Approximate values from a learned model for materials that may not exist (not first-principles results).

| formula | space group | method | largest atom-resolved magnetic moment [μ_B] |
|---|---|---|---|
| NiZnHf2Y2N6 | R-3c | ML-r2SCANh | 1.44 |